# A fitted model's guesses for known or invented materials

Crystal; Space group; Method; Predicted band-gap energy [eV]
rhombohedral FHIPa; R3m; ML-HSE06; 0.61